1. TlGaSb2 (I-42d), (101) surface: ML-r²SCAN+rVV10 γ_surf 0.57 J m⁻²
2. amorphous Ga2O3/Al2O3-doped SnO2 (14.6 mol% Ga2O3 and 7.3 mol% Al2O3): ML-r²SCAN+rVV10 (remark: a learned potential made the glass) elastic modulus (E) 134 GPa